Values estimated by a neural network for possibly hypothetical materials:

ML-r²SCAN run on Mg2Sc3Tl2ZnCd (space group P6_3/mmc, #194) finished: elastic constant (C13) = 33 GPa
ML-r²SCAN+SOC run on RbCr3S5 (space group C2/m, #12) finished: valence spin splitting coefficient α = 0.000 eV Å
ML-r²SCAN+rVV10 run on Ti8HgGeS2N16 (space group P-3m1, #164) finished: elastic constant (C33) = 131 GPa
ML-r²SCAN run on Ru2Au3Mg4Ca (space group P-4m2) finished: highest plasma frequency = 4.5 eV
ML-r²SCAN run on TaTi13Ni2C3O16 (space group P2/m, #10) finished: highest plasma frequency = 2.9 eV
ML-HSE06 run on Na2Ba2Sr5Ge16 (space group Cmc2_1, #36) finished: predicted band gap with spin-orbit coupling = 0.9 eV
ML-r²SCAN run on Mg3Ru3GeAs2 (space group P-62m, #189) finished: elastic constant (C11) = 250 GPa
ML-r²SCAN run on chalcopyrite MgSnP2, neutral point defect V_Mg, at the Mg-rich extreme finished: change of net moment = 0.0 μB
ML-r²SCAN shifted to the HSE06 gap run on Na2Lu3(TeO3)4Cl3 (space group P2/c, #13) finished: birefringence at long wavelengths = 0.10
ML-r²SCAN+SOC run on Rb3Ca2I2Br5 (space group I4/mmm, #139) finished: valence spin splitting coefficient α = 0.000 eV Å
ML-r²SCAN+rVV10 shifted to the HSE06 gap run on CsAg2InCl6 (space group R3, #146) finished: efficiency of an ideal solar cell 0.5 μm thick by direct absorption = 1 %
ML-r²SCAN run on Sc6Ta6Te2AuO4 (space group P-43m, #215) finished: permittivity at 633 nm (ε1) = 4
ML-r²SCAN run on LaMn2Si2 (space group I4/mmm, #139) finished: resistivity times mean free path = 27 ×10⁻¹⁶ Ω m²
ML-r²SCAN+rVV10 run on Rb2PdPt2S4 (space group Cmm2, #35) finished: cohesive energy with spin-orbit coupling = 4.0 eV/atom
ML-r²SCAN run on La7Pt2Te2 (space group Imm2) finished: resistivity times mean free path along best axis = 22 ×10⁻¹⁶ Ω m²
ML-r²SCAN run on MgZnF4(001) slab (space group I4_1/a, #88) finished: tensile surface stress averaged over directions = 1.2 N/m